{"formula": "orthorhombic BiVO4(010)/KF(100) heterointerface", "xc": "ML-r2SCAN+rVV10 with HSE06 band edges", "VBO (BiVO4 − KF) [eV]": 1.29}
{"formula": "MgCaGe4Se5S5", "sg": "No. 1", "xc": "ML-r2SCAN+rVV10", "m_h* [m_0]": 1.90}
{"formula": "YAlCO", "sg": "Cmc21", "xc": "ML-DFT-r2SCAN", "isotropic average of the lattice thermal conductivity tensor at 300 K without isotopic disorder (phonon Boltzmann equation, r2SCAN meta-GGA) [W/m·K]": 15.3}
{"formula": "a-Ta–Zr–Ge–O (14.5 at.% Ta, 12.4 at.% Zr, 4 at.% Ge and 69.1 at.% O)", "xc": "ML-r2SCAN+rVV10", "remark": "a learned potential made the glass", "mass density ρ_m [g/cm³]": 6.48}
{"formula": "WC–SiGe(110) interface", "xc": "ML-r2SCAN with HSE06 band edges", "remark": "this method failed a lab check", "n-type barrier height [eV]": 0.60}
{"formula": "Hg2Ag2SiS5", "sg": "No. 81", "xc": "ML-r2SCAN+rVV10", "average linear thermal expansion coefficient at 300 K [×10⁻⁶ K⁻¹]": 6.3}
{"formula": "Ba3BeSe4", "sg": "I-42m", "case": "temperature: 300", "xc": "ML-r2SCAN+rVV10", "isotropic average of the lattice thermal conductivity tensor at 300 K without isotopic disorder (phonon Boltzmann equation, r2SCAN meta-GGA) [W/m·K]": 1.24}
{"formula": "Tl2CaO4", "sg": "Fd-3m", "xc": "ML-DFT-r2SCAN", "ε(0)": 12.8}
{"formula": "Li2NaAsO4", "sg": "No. 31", "xc": "ML-DFT-r2SCAN", "ε_inf": 2.55}
{"formula": "Bi2S2Se", "sg": "No. 166", "xc": "ML-HSE06+D3", "ε(0)": 61.4}
{"formula": "In16BiGa15", "sg": "I-43m", "xc": "ML-r2SCAN+rVV10, quasi-harmonic to first order", "α_V/3 at 300 K (r2SCAN) [×10⁻⁶ K⁻¹]": 17.7}
{"formula": "amorphous Sn48Si26In15Ga11 oxide", "xc": "ML-r2SCAN+rVV10", "remark": "a learned potential made the glass", "formation energy [eV per atom]": -2.07}